Properties predicted by machine learning for real and hypothetical materials (not first-principles results):

Compound  Symmetry  Functional  m_e* in the ab plane [m_e]
Rb2SrMgCl6  R-3  ML-r²SCAN+rVV10  0.40
PbZr(BS3)2  R-3c  ML-DFT-r2SCAN  1.18
NaTlCaCl6  P-31c  ML-r²SCAN+rVV10  1.30
CaCrSn(PO4)3  R-3  ML-r²SCAN+U  2.53
Cs3AgMo2O8  P-3m1  ML-DFT-r2SCAN  6.0
BaPtO3  P3m1  ML-DFT-r2SCAN  3.2
KMg4As3  R-3m  ML-DFT-r2SCAN  0.211
K2C(NH2)6  R-3c  ML-DFT-r2SCAN  0.54
Li6Mn11Si4O24  I41/a  ML-r²SCAN+U  8.5
RbYSe2  R-3m  ML-r²SCAN+rVV10  0.48
B22P3S4  P-3m1  ML-r²SCAN+rVV10  0.53
Mg30GdNiO32  P4/mmm  ML-r²SCAN+U  5.5
Cs2Li2TiS4  P42/mcm  ML-r²SCAN+rVV10  1.64
In2SiTe  I-42d  ML-DFT-r2SCAN  0.065
Sn2CdBr6  P42/mnm  ML-r²SCAN+rVV10  0.65
HfNF  P4/nmm  ML-DFT-r2SCAN  0.49